All values below are estimates from a machine-learned model of what the named method would give, not calculations or measurements. Some random noise has been added.

The interface segregation energy (referenced to the dopant inside the semiconductor, negative if the best interface site attracts it) for the Cr_i defect at the junction of HfRh3 (relaxed from COD 1537856) and Si(110) (remark: an idealized interface), according to estimated r2SCAN, is -3.20 eV.
The estimated HSE06 number for the trap binding energy (last interstitial only, all species neutral, positive if trapped) of silicon containing a single Fe interstitial attached to a monovacancy with one S substituted in its first shell is 3.0 eV.
For a system consisting of Si2N2O(110) (sinoite structure) covered first with S at 7.1 atoms per nm² and then with TiN(001) (remark: this method failed its lab check), the estimated r2SCAN+rVV10 relaxed work of separation (cost per unit area of detaching the film, with the impurity on the more favourable face) is 0.7 J/m2.
Note on Bi occupying one In site with Br substituting for O as its nearest neighbour in bixbyite In2O3: defect binding energy (pair and separate parts all uncharged, positive means bound) with estimated HSE06 is 0.2 eV.
At the estimated r2SCAN level, the segregation energy for Te on a host lattice site at the junction of TaGe2 (CrSi2 type) and Si(001) (remark: an idealized interface) is -1.5 eV.
With the estimated r2SCAN functional, the segregation energy (energy change on moving the dopant from inside the semiconductor to its most stable interface site) for one B atom in place of a host Si atom at the Ni/Si(001) interface (remark: an idealized interface) works out to -0.48 eV.
Estimated relaxed work of adhesion for the TiN(001)/TaN-ended ε-Fe2N-type Ta2N(-12-11) interface with 5.9e14 H atoms per square centimetre (remark: this method has passed no lab check, and failed one on pairs that react) (estimated r2SCAN+rVV10): 2.20 J/m².
In this work, the defect-defect binding energy for the 1NN complex of the Cl interstitial with a vacancy left by a missing Zr atom in zircon, ZrSiO4 (remark: all defects neutral) at the estimated HSE06 level is about 7.5 eV.
